Estimates for ideal, clean interfaces

Compound  Theory  Remark  W_sep [J/m2]
Pm-3m TmAu(100) on P-3m1 Li2CeP2(0001)  surrogate r2SCAN+rVV10  this method failed a lab check: work of separation  1.6
NbSe3(10-1) with a Zr2Se(100) overlayer  surrogate r2SCAN+rVV10  -  1.6
MnTe(0001) with a Na2Se(111) overlayer  surrogate r2SCAN+rVV10  -  0.3
R-3m RbSmO2(0001) on I4/m Ba2CaWO6(101)  surrogate r2SCAN+rVV10  -  1